Surrogate-model predictions

estimated HSE06 predicts that the Hf_Ga-Mn_Ga pair in wurtzite GaN (P63mc) (remark: shallow levels aren't counted) has a E(+2/+1) − E_VBM of 0.41 eV.